These calculated values have been blurred a little, so none is exact

approximate HSE06 run on polar orthorhombic HfO2, Sc replacing a Hf atom next to a Sr_Hf substitution finished: ε(-1/-3) − E_V = 1.81 eV
approximate HSE06 run on InGaZnO4 [P2/m], complex of the O vacancy and a vacant O site, an ordered alloy (remark: v_O–v_O(+4) may not be converged) finished: +4/+2 charge-state transition energy above the VBM = 1.97 eV
approximate HSE06 run on wurtzite BeO, interstitial Sb with charge -1 finished: migration barrier (within the (0 0 1) plane) = 1.36 eV
approximate HSE06 run on wurtzite AlN [P63mc], Ge on Al's site next to Hf on Al's site finished: -1/-2 level relative to the VBM = 4.78 eV
approximate HSE06 run on monoclinic ZrO2, Sc_Zr substitution beside a Mg_Zr substitution finished: binding energy evaluated at mid-gap = -0.5 eV
approximate r2SCAN run on BN, diffusing Sb interstitials, q = -1, hexagonal (remark: The lowest form's or the saddle's largest moves, in the smaller cell and then in HSE06, add up to over 0.8 Å, so HSE06's value is less sure) finished: rate-limiting migration barrier (within the (0 0 1) plane) = 0.14 eV
approximate HSE06 run on zinc-blende GaAs, complex of Cu in place of one Ga atom and Ga replacing an As atom (remark: Cu_Ga–Ga_As(+2) can rearrange into a lower defect; Cu_Ga–Ga_As can rearrange into a lower defect) finished: binding energy of the +2 complex = 2.76 eV
approximate HSE06 run on HfZrO4, H on interstitial sites with charge -1, ordered ferroelectric finished: rate-limiting migration barrier (along [0 0 1]) = 1.06 eV
approximate HSE06 run on silicon, Bi_Si-Cl_i pair finished: E_B (neutral) = 0.48 eV
approximate HSE06 run on wurtzite GaN, substitutional Al on the Ga site and the Ga vacancy side by side finished: location of ε(-2/-3) above the valence band edge = 2.33 eV
approximate HSE06 run on 4H-SiC, complex of B on the C site and substitutional Ge on the Si sublattice finished: pair binding energy at total charge 0 = -0.44 eV
approximate HSE06 run on beta-Si3N4, Ge on the Si site paired with Ti on the Si site (remark: Ge_Si–Ti_Si(-3) has rearranged away from the named sites; some electrons of Ge_Si–Ti_Si(-3) may be the host's own) finished: -1/-3 transition level relative to the CBM (downward) = 1.1 eV
approximate HSE06 run on corundum (Al2O3), F_O-Hf_Al pair finished: energy gain upon F_O(+1) + Hf_Al(-1) → F_O–Hf_Al(0) = 0.58 eV
approximate HSE06 run on monoclinic Ga2O3, Be_Ga-Li_i pair finished: defect-pair binding energy for Be_Ga(-1) + Li_i(+1) → Be_Ga–Li_i(0) = 1.32 eV
approximate HSE06 run on diamond, complex of an interstitial H atom and the Sn_C substitutional defect at nearest-neighbour separation finished: binding energy of the complex formed via Sn_C(0) + H_i(0) → Sn_C–H_i(0) = -0.37 eV
approximate HSE06 run on alpha-quartz SiO2 [P3221], one Al atom in place of a host Si atom with the F interstitial as its nearest neighbour (remark: Al_Si–F_i(0) can rearrange into a lower defect; Al_Si–F_i can rearrange into a lower defect; F_i can rearrange into a lower defect) finished: energy released by the reaction Al_Si(0) + F_i(0) → Al_Si–F_i(0) = 1.63 eV
approximate HSE06 run on rhombohedral LaAlO3, Ca on La's site next to a vacancy of O finished: energy gain upon Ca_La(-1) + v_O(0) → Ca_La–v_O(-1) = -0.08 eV
approximate HSE06 run on zinc-blende InP [F-43m], N_P-P_In pair finished: complex binding energy, N_P(0) + P_In(+2) → N_P–P_In(+2) = -0.06 eV
approximate HSE06 run on cubic Y2O3, 1NN complex of a single Ge atom replacing Y with a single Ca atom replacing Y (remark: some electrons of Ca_Y–Ge_Y(-3) may be the host's own) finished: -2/-3 charge-state transition energy above the VBM = 5.15 eV
approximate HSE06 run on diamond-cubic Ge [Fd-3m], As substituting for Ge directly beside a single Sb atom replacing Ge finished: +2/0 thermodynamic level (from VBM) = 0.38 eV
approximate HSE06 run on SiGe, ordered as zinc blende (the real alloy is random), Sb on Si's site next to Sb on Si's site finished: binding energy with the Fermi level at mid-gap = -0.38 eV
approximate HSE06 run on cubic Sc2O3 [Ia-3], Mg_Sc substitution next to a N atom occupying an O site finished: binding energy (positive if they attract) (Mg_Sc(-1) + N_O(0) → Mg_Sc–N_O(-1)) = 0.44 eV